Surrogate-model predictions

surrogate r²SCAN+rVV10 gives a film of SiGe(110) on antimony trisulfide (101) a work of separation of 0.9 J m-2.
surrogate r²SCAN+rVV10 gives P-62m TaN(10-10) on Pnma SrCO3(001) (remark: this method failed a lab check: work of separation) a work of separation of 2.2 J m-2.
surrogate r²SCAN+rVV10 predicts that the interface between sodium(110) and Al-terminated lithium aluminate (101) (remark: this method failed a lab check: a work of adhesion's change between two substrates) has a work of separation of 1.1 J m-2.
surrogate r²SCAN+rVV10 gives I4/m Ti5Se4(110) on Fm-3m SrCl2(111) (remark: this method failed a lab check: work of separation) a work of separation of 0.3 J m-2.
surrogate r²SCAN+rVV10 gives a film of indium(110) on rubidium selenide (110) (remark: this method failed a lab check: work of separation) a work of separation of 0.6 J m-2.
surrogate r²SCAN+rVV10 gives a film of SrTl(110) on hafnium dihydride (101) a work of separation of 1.4 J m-2.
surrogate r²SCAN+rVV10 predicts that C2/m Lu2Si2O7(010) on P42/nmc HfO2(001) has a work of separation of 1.4 J m-2.
surrogate r²SCAN+rVV10 predicts that a film of tantalum nitride (10-11) [P-62m] on NdCd(110) has a work of separation of 2.6 J m-2.
surrogate r²SCAN+rVV10 predicts that a film of Ti2InN(10-10) on gadolinium vanadate (100) (remark: this method failed a lab check: work of separation) has a work of separation of 1 J m-2.
surrogate r²SCAN+rVV10 predicts that a film of titanium(III) oxide (11-20) on YMg(100) has a work of separation of 2.1 J m-2.
surrogate r²SCAN+rVV10 gives a film of Pt2Ge3(001) on actinium(110) a work of separation of 2.4 J m-2.
surrogate r²SCAN+rVV10 gives P-43m Cu3VSe4(100) on Fm-3m LiF(100) a work of separation of 0.4 J m-2.